Values estimated by a neural network:

ZrO$_{2}$ covered by largely disordered Y$_{3}$Rh | ML-r²SCAN (remark: a learned potential made the glass; this method failed a lab check) | effective work function 3.51 eV
ZrO$_{2}$ covered by MoTi | ML-r²SCAN (remark: a learned potential made the glass; this method failed a lab check) | effective work function 3.85 eV
Al$_{2}$O$_{3}$ covered by CdNi | ML-r²SCAN (remark: a learned potential made the glass; this method failed a lab check) | effective work function 3.88 eV
SiO$_{2}$ covered by CdTi | ML-r²SCAN (remark: a learned potential made the glass; this method failed a lab check) | effective work function 3.74 eV
W3Sr on amorphous HfO2 | ML-r²SCAN (remark: a learned potential made the glass; this method failed a lab check) | effective work function 3.26 eV
Pt3Fe on amorphous ZrO2 with 4.5 O/nm² between them | ML-r²SCAN (remark: a learned potential made the glass; this method failed a lab check) | effective work function 5.61 eV
ZrO$_{2}$ covered by GaTa, with 7 O/nm² at the interface | ML-r²SCAN (remark: a learned potential made the glass; this method failed a lab check) | effective work function 4.32 eV
HfSiO$_{4}$ covered by largely disordered Sc$_{3}$Ni, with 7 O/nm² at the interface | ML-r²SCAN (remark: a learned potential made the glass; this method failed a lab check) | effective work function 3.63 eV
ZrO$_{2}$ covered by Co$_{3}$Mo, with 7 O/nm² at the interface | ML-r²SCAN (remark: a learned potential made the glass; this method failed a lab check) | effective work function 4.93 eV
Al$_{2}$O$_{3}$ covered by crystalline Ta$_{3}$HfC$_{4}$, with 4.5 O/nm² at the interface | ML-r²SCAN (remark: a learned potential made the glass; this method failed a lab check) | effective work function 4.03 eV
AuRe on amorphous HfSiO4 with 2 O/nm² between them | ML-r²SCAN (remark: a learned potential made the glass; this method failed a lab check) | effective work function 5.23 eV
Hf3Y on amorphous ZrO2 with 4.5 O/nm² between them | ML-r²SCAN (remark: a learned potential made the glass; this method failed a lab check) | effective work function 3.51 eV
crystalline Ta3V on amorphous Al2O3 with 4.5 O/nm² between them | ML-r²SCAN (remark: a learned potential made the glass; this method failed a lab check) | effective work function 4.09 eV
Al$_{2}$O$_{3}$ covered by crystalline Mo$_{3}$Ti | ML-r²SCAN (remark: a learned potential made the glass; this method failed a lab check) | effective work function 4.15 eV
BeTa on amorphous HfO2 | ML-r²SCAN (remark: a learned potential made the glass; this method failed a lab check) | effective work function 3.68 eV
HfO$_{2}$ covered by TaY, with 4.5 O/nm² at the interface | ML-r²SCAN (remark: a learned potential made the glass; this method failed a lab check) | effective work function 3.34 eV